Surrogate-model predictions

compound, case, functional, remark, charge-state transition level (+3/+2) referenced to the VBM [eV]
monoclinic ZrO2, copper–iron complex (Cu(i)–Fe(i)), ML-HSE, shallow levels aren't counted, 2.21